Surrogate-model predictions

1. orthorhombic SrSn(111) on fluorite CaF2(111): surrogate r2SCAN+rVV10 (remark: this method failed a lab check: work of separation) work of separation 0.35 J/m²
2. CsCl-type NdHg(100) on orthorhombic IrSi(011): surrogate r2SCAN+rVV10 work of separation 3.25 J/m²
3. orthorhombic Ta5B6(010) on CsCl-type YbPd(110): surrogate r2SCAN+rVV10 work of separation 3.71 J/m²
4. Pb(001)–NaTaO3(010) (orthorhombic perovskite structure) interface: surrogate r2SCAN+rVV10 (remark: this method failed a lab check: a work of adhesion's change between two substrates) work of separation 0.37 J/m²
5. cubic LuS(100) on cubic Cu3Au(111): surrogate r2SCAN+rVV10 work of separation 2 J/m²
6. tetragonal V5Si3(101) on tetragonal InGaAs2(100) [zincblende (110)]: surrogate r2SCAN+rVV10 (remark: this method failed a lab check: work of separation) work of separation 2.33 J/m²
7. Ni(001)–OsO2(101) (rutile structure) interface: surrogate r2SCAN+rVV10 (remark: this method has passed no lab check, and failed one on pairs that react) work of separation 3.11 J/m²
8. Al(001)–CaF2(110) (fluorite structure) interface: surrogate r2SCAN+rVV10 (remark: this method failed a lab check: a work of adhesion's change between two substrates) work of separation 0.4 J/m²
9. Tl(0001)–Al-terminated Ta2AlC(0001) (211 MAX structure) interface: surrogate r2SCAN+rVV10 (remark: this method has passed no lab check, and failed one on pairs that react) work of separation 1.48 J/m²
10. P63/mmc Ru(10-11) on Fm-3m Ac(111): surrogate r2SCAN+rVV10 work of separation 3.48 J/m²
11. B2 HoMg(100) on hexagonal Tm(10-10): surrogate r2SCAN+rVV10 work of separation 2.05 J/m²
12. Ga(010)–HfC(001) (rock salt structure) interface: surrogate r2SCAN+rVV10 (remark: this method has passed no lab check, and failed one on pairs that react) work of separation 2 J/m²
13. orthorhombic CaTi2O4(001) on cubic BP(100): surrogate r2SCAN+rVV10 (remark: this method failed a lab check: work of separation) work of separation 1.98 J/m²
14. monoclinic Ba2Bi2O5(10-1) on hexagonal Si3N4(10-10): surrogate r2SCAN+rVV10 work of separation 1.75 J/m²
15. cubic LaPd3(111) on B2 YAg(110): surrogate r2SCAN+rVV10 work of separation 2.59 J/m²
16. Fm-3m ZrB12(110) on C2/c Cu6Sn5(001): surrogate r2SCAN+rVV10 work of separation 2.5 J/m²